Estimates, from a fitted model

# ML-estimated elastic constant C11 [gigapascals]; ML-estimated highest phonon frequency [cm^-1]; ML-estimated ΔH_f [eV/at.]; ML-estimated Debye temperature [K]; ML-estimated coefficient of thermal conductivity [W/m·K]
PdAl3 (I4/mmm, tetragonal) = 193 370 -0.51 430 46
Ir5SiB2 = 427 650 -0.33 305 15
Mn3Sc2(GeO4)3 = 252 820 -2.54 541 3.9
CsNi2F5 = 96 540 -2.46 312 2.2
Ag2Ta4S11 = 72 430 -0.88 219 2.2
Zr0.1Ti0.9B1.97 = 641 880 -1.08 1151 100
CoSb2Pb3O9 = 159 720 -1.44 304 1.7
ordered Cs0.5Rb0.5F = 52 170 -2.88 197 0.9
Y(ClO3)3 = 51 1100 -0.73 281 2.0